Every entry in this file is a machine-learned estimate of what the listed functional would return, not a calculated or measured result. Some random noise has been added.

The predicted pair binding energy for SiGe, ordered as zinc blende (the real alloy is random) with As substituting for Si sitting right next to a single La atom replacing Si (remark: all defects neutral), using surrogate HSE06, is about 1.3 eV.
In the surrogate HSE06 description of the first-neighbour pair formed by the Cu_Ge substitutional defect and the Br-on-Ge substitution in germanium, the pair binding strength (energy by which the neutral pair lies below its separate neutral constituents) is about 2.08 eV.
Q: What is the surrogate HSE06 binding energy (energy released when two neutral defects form a neutral pair) for the nearest-neighbour pair of an extra Fe atom between lattice sites and interstitial Pt in Si? A: 1.6 eV.
[surrogate HSE06] The pairwise binding energy for a pair of adjacent defects in Ge (Fd-3m) comprising a substitutional Hf atom and the Y-on-Ge substitution (remark: all defects neutral) is about 2.24 eV.
The value we adopt for the surrogate HSE06 full dissociation energy (cost of separating the cluster into a vacancy and individual dopants, all neutral) of a cluster of one P and two Ga substituted next to a vacancy in Ge (Fd-3m) is about 2.8 eV.
Applied to an interstitial Pd atom as a nearest neighbour of the Ni_i defect in silicon, surrogate HSE06 gives the neutral binding energy (referenced to the two isolated neutral defects, positive if pairing is favoured) as 1.2 eV.
Within surrogate HSE06, the pair binding energy (neutral charge states, negative if unbound) for the first-neighbour pair formed by a single Mn atom replacing Ge and Ru at a site normally held by Si in SiGe, ordered as zinc blende (the real alloy is random) comes to about 1.7 eV.
